Output of a DFT surrogate for materials that may not exist (not calculations):

We ran ML-r2SCAN+rVV10 on rhombohedral BSeF (space group R3m) and found that its vibrational free energy (200 K) is 58.1 meV/atom.